Approximate values from a learned model for possibly hypothetical materials:

When the (112) facet of CdGePt$_{5}$ (space group P4/mmm, No. 123) is calculated with ML-r2SCAN meta-GGA, the vacuum work function is 5.13 eV. When Mo at infinite dilution in aluminium (space group P6$_{3}$/mmc, No. 194) is calculated with ML-r2SCAN meta-GGA, the solution energy relative to the elemental solute is -0.71 eV. We ran ML-r2SCAN meta-GGA on amorphous Fe-Zr-Si (10 at.% Zr and 7 at.% Si, balance Fe) (remark: a learned potential made the glass) and found that its mass density (ρ) is 7.32 g/cm^3. We ran ML-r2SCAN with HSE06 band edges on antisite Sn on the As sublattice in ordered Mg$_{0.25}$Zn$_{0.75}$Sn$_{0.25}$Ge$_{0.75}$As$_{2}$ (space group I$\bar{4}$2d, No. 122) (remark: further charges may be stable) and found that its transition level ε(0/-) measured from the VBM is 0.41 eV.